Estimated by a model fitted to DFT

We ran ML-r2SCAN on Sb_Si–V_Si pair in TiSi2 (C54) and found that its long-range migration barrier is 1.07 eV.
When Si interstitial in the +2 charge state in cuprite Cu2O is calculated with ML-predicted r2SCAN, the hopping barrier for long-range diffusion is 0.76 eV.
We ran ML-estimated HSE06 on migration of interstitial I in GaAs (F-43m) (zinc-blende, charge +1) and found that its migration barrier is 1.24 eV.
We ran ML-predicted HSE06 on vacancy-mediated Y_Ti (V_Ti partner), q = -5 in anatase TiO2 and found that its energy barrier for diffusion (excluding formation) is 2.3 eV.